At the ML-DFT-r2SCAN level, Y3RbS5 [C2/m] shows an energy of zero-point lattice vibrations of 33.8 meV atom⁻¹.
At the ML-DFT-r2SCAN level, SnIrMnTi [Pc] shows an energy of zero-point lattice vibrations of 28.7 meV atom⁻¹.
At the ML-DFT-r2SCAN level, AlBeH5 [P2_1] shows an energy of zero-point lattice vibrations of 178 meV atom⁻¹.
At the ML-DFT-r2SCAN level, AgAsO3 [C2/m] shows an energy of zero-point lattice vibrations of 68.8 meV atom⁻¹.
According to ML-DFT-r2SCAN, ZnPdGaH4 [C2/c] has an energy of zero-point lattice vibrations of 122 meV atom⁻¹.
At the ML-r2SCAN+rVV10 level, Mg2Sb2Se6 [R-3] shows an energy of zero-point lattice vibrations of 26.6 meV atom⁻¹.
At the ML-DFT-r2SCAN level, GeOSe [P2_13] shows an energy of zero-point lattice vibrations of 50.5 meV atom⁻¹.
At the ML-DFT-r2SCAN level, beta-AlBaF5 shows an energy of zero-point lattice vibrations of 56.3 meV atom⁻¹.
At the ML-r2SCAN+rVV10 level, Be3Te2S [Cc] shows an energy of zero-point lattice vibrations of 59.0 meV atom⁻¹.
According to ML-DFT-r2SCAN, Cd2Pd3O8 [C2/m] has an energy of zero-point lattice vibrations of 68.3 meV atom⁻¹.
At the ML-DFT-r2SCAN level, CsBaP [Pnma] shows an energy of zero-point lattice vibrations of 18.1 meV atom⁻¹.
According to ML-DFT-r2SCAN, NaP4N7 [C2/c] has an energy of zero-point lattice vibrations of 113 meV atom⁻¹.
At the ML-DFT-r2SCAN level, GaFe2ScC2 [P6_3/mmc] shows an energy of zero-point lattice vibrations of 62.0 meV atom⁻¹.
At the ML-r2SCAN+rVV10 level, YTaIO [P-42m] shows an energy of zero-point lattice vibrations of 37.4 meV atom⁻¹.
At the ML-DFT-r2SCAN level, Fe2Zr8La2N5 [P2_1] shows an energy of zero-point lattice vibrations of 45.2 meV atom⁻¹.
At the ML-DFT-r2SCAN level, KAsClF3 [Pbca] shows an energy of zero-point lattice vibrations of 40.8 meV atom⁻¹.
According to ML-DFT-r2SCAN, BZr3N [Pm-3m] has an energy of zero-point lattice vibrations of 54.6 meV atom⁻¹.
At the ML-DFT-r2SCAN level, ZnMg2P2 [P3m1] shows an energy of zero-point lattice vibrations of 40.2 meV atom⁻¹.
At the ML-r2SCAN+U level, CsGdCl4 [C2/c] shows an energy of zero-point lattice vibrations of 23.9 meV atom⁻¹.
According to ML-DFT-r2SCAN, BaY2(Se3O8)(SeO3)2 [C2/c] has an energy of zero-point lattice vibrations of 64.1 meV atom⁻¹.
According to ML-r2SCAN+rVV10, HfCs2S3 [P2_1/m] has an energy of zero-point lattice vibrations of 27.6 meV atom⁻¹.
At the ML-DFT-r2SCAN level, VNb3O8 [Cm] shows an energy of zero-point lattice vibrations of 67.6 meV atom⁻¹.
At the ML-r2SCAN+U level, ZrNiMgO4 [Pmma] shows an energy of zero-point lattice vibrations of 66.7 meV atom⁻¹.
According to ML-r2SCAN+rVV10, InOAt [Pmmn] has an energy of zero-point lattice vibrations of 37.1 meV atom⁻¹.
At the ML-DFT-r2SCAN level, SnSiO2F4 [P-1] shows an energy of zero-point lattice vibrations of 75 meV atom⁻¹.
At the ML-DFT-r2SCAN level, In2CaBa2O6 [I4/mmm] shows an energy of zero-point lattice vibrations of 47.5 meV atom⁻¹.
According to ML-DFT-r2SCAN, AgMgLaAs2 [P3m1] has an energy of zero-point lattice vibrations of 26.3 meV atom⁻¹.
According to ML-DFT-r2SCAN, ErAsS4 [P2/c] has an energy of zero-point lattice vibrations of 39.4 meV atom⁻¹.
At the ML-DFT-r2SCAN level, SnCdGeAsP [P1] shows an energy of zero-point lattice vibrations of 29.6 meV atom⁻¹.
According to ML-r2SCAN+rVV10, MnSr2As2 [Ibam] has an energy of zero-point lattice vibrations of 24.6 meV atom⁻¹.
At the ML-DFT-r2SCAN level, SnCaF6 [R-3] shows an energy of zero-point lattice vibrations of 50.0 meV atom⁻¹.
According to ML-DFT-r2SCAN, CaIn2Ga2Au3 [C2/m] has an energy of zero-point lattice vibrations of 19.8 meV atom⁻¹.